formula	symmetry	system	theory	remark	defect's deepest level, from the nearer band edge [eV]
ErAl2N3	R3	Fe atom occupying an Al lattice site	ML-r2SCAN, against HSE06's band edges	4f levels left out	1.36